Machine-learning estimates, not calculations

β-Ga2O3, As_Ga-Fe_Ga pair | estimated HSE06 | energy lowering upon pairing, As_Ga(+2) + Fe_Ga(+1) → As_Ga–Fe_Ga(+3) -0.51 eV
wurtzite AlN, La_Al-Sn_Al pair | ML-estimated HSE06 | energy released by the reaction La_Al(0) + Sn_Al(-1) → La_Al–Sn_Al(-1) 0.35 eV
wurtzite GaN, Hf substituting for Ga paired with Co at an interstitial site at nearest-neighbour distance | ML-estimated HSE06 | binding energy (positive if they attract) (Hf_Ga(+1) + Co_i(+1) + e⁻ → Hf_Ga–Co_i(+1)) -0.24 eV
InGaZnO4 (P2/m), extra Cr atom between lattice sites next to one B atom in place of a host In atom, an ordered alloy | ML-HSE06 | binding energy for E_F pinned at the conduction band's bottom 1.14 eV